Estimated by a model fitted to DFT

| crystal | case | functional | association energy for EF at the CBM (positive means attraction) [eV] |
|---|---|---|---|
| baddeleyite-type HfO₂ | Be_Hf-N_O | ML-HSE06 | -0.58 |